Surrogate-model predictions

At the ML-r²SCAN+rVV10 level, AlGaN2 (010) [wurtzite (10-10)] on MgCN2 (01-12) shows a work of separation per unit area of 1.46 J m⁻².
At the ML-r²SCAN+rVV10 level, P63/mmc Li3P(0001) on P63/mmc WS2(0001) shows a work of separation per unit area of 0.41 J m⁻².
According to ML-r²SCAN+rVV10, KNbO3 (010) on CsCl (110) has a work of separation per unit area of 0.68 J m⁻².
At the ML-r²SCAN+rVV10 level, tetragonal BaTiO3 (110) on CaGeN2 (110) shows a work of separation per unit area of 1.13 J m⁻².
According to ML-r²SCAN+rVV10, Bi2Ir2O7 (100) on Ba4As2O (001) (remark: this method failed a lab check: work of separation) has a work of separation per unit area of 2.4 J m⁻².
According to ML-r²SCAN+rVV10, Pd (100) on BeS (110) (remark: this method failed a lab check: work of separation) has a work of separation per unit area of 1.52 J m⁻².
According to ML-r²SCAN+rVV10, Pm-3m ScAl3(100) on C2/c SrAl4O7(110) (remark: this method failed a lab check: work of separation) has a work of separation per unit area of 1.63 J m⁻².
According to ML-r²SCAN+rVV10, ZrNi3 (0001) on LaMg2 (100) has a work of separation per unit area of 2.66 J m⁻².
At the ML-r²SCAN+rVV10 level, Fm-3m Au(111) on F-43m TiNiSn(110) (remark: this method failed a lab check: work of separation) shows a work of separation per unit area of 2.92 J m⁻².
According to ML-r²SCAN+rVV10, AgLaOS (102) on CaMg2Bi2 (0001) has a work of separation per unit area of 1.07 J m⁻².
At the ML-r²SCAN+rVV10 level, Im-3m Ta(110) on Pm-3m Ti3AlC(100) shows a work of separation per unit area of 4.29 J m⁻².
According to ML-r²SCAN+rVV10, Au(001) on C-ended W2C(110) (ζ-Fe2N structure) (remark: this method has passed no lab check, and failed one on pairs that react) has an interface separation energy of 2.55 J m⁻².
According to ML-r²SCAN+rVV10, V(110) on MoSi-ended Mo3Si(001) (A15 structure) (remark: this method has passed no lab check, and failed one on pairs that react) has an interface separation energy of 5 J m⁻².
According to ML-r²SCAN+rVV10, YSe (100) on InGaO3 (11-20) (remark: this method failed a lab check: work of separation) has a work of separation per unit area of 2.46 J m⁻².
At the ML-r²SCAN+rVV10 level, P4/mmm TiAl(001) on P63/mmc NiSb(10-11) shows a work of separation per unit area of 4.14 J m⁻².
According to ML-r²SCAN+rVV10, the Ni (111)/SiO2 (0001) (quartz type) interface (remark: this method failed a lab check: a work of adhesion's change between two substrates) has an interface separation energy of 0.36 J m⁻².